Q: What does ML-r2SCAN+rVV10 give for K2CdMnBr6 (R3)?
A: The mean electron mass is 0.40 electron masses.

Q: What does ML-HSE06 with spin-orbit coupling where it matters, over all directions give for Y12InAg3Ge4O28 (P63)?
A: The mean electron mass is 0.76 electron masses.

Task: estimate the ML-r2SCAN+rVV10 result for C16H12FeN8 (C2/c).
Answer: mean electron mass 6.9 electron masses

Q: What does ML-r²SCAN give for BaCdMgO8Si2Sr (P3m1)?
A: The mean electron mass is 0.44 electron masses.

Task: estimate the ML-r²SCAN result for Br4GeO12Pb (Pnna).
Answer: mean electron mass 1.43 electron masses

Q: What does ML-r2SCAN+rVV10 give for C7H11CuF2N2 (C2/m)?
A: The mean electron mass is 5.0 electron masses.

Q: What does ML-r2SCAN+U give for BrCo8H12I3O12 (C2/m)?
A: The mean electron mass is 13.0 electron masses.

Task: estimate the ML-r2SCAN+U result for AmCrO4Sr (I4mm).
Answer: mean electron mass 12.3 electron masses

Task: estimate the ML-r2SCAN+rVV10 result for C4H9Cl3Sn (P21/m).
Answer: mean electron mass 1.31 electron masses

Q: What does ML-r2SCAN+U give for Hf3LuNaO14W2 (I-4)?
A: The mean electron mass is 3.3 electron masses.

Q: What does ML-r²SCAN give for CdCl4H2 (Fddd)?
A: The mean electron mass is 0.46 electron masses.

Task: estimate the ML-r2SCAN+U result for CrCs2CuO4 (C2).
Answer: mean electron mass 10.7 electron masses

Q: What does ML-r2SCAN+rVV10 give for MgZn2Be2Te5 (P-1)?
A: The mean electron mass is 0.46 electron masses.

Task: estimate the ML-r2SCAN+rVV10 result for C13H13AgV4O3S (P-1).
Answer: mean electron mass 11.7 electron masses

Q: What does ML-HSE06 with spin-orbit coupling where it matters, over all directions give for MgS2Zn (Pna21)?
A: The mean electron mass is 0.249 electron masses.

Task: estimate the ML-r²SCAN result for Ca9H8C7N (P-4).
Answer: mean electron mass 2.60 electron masses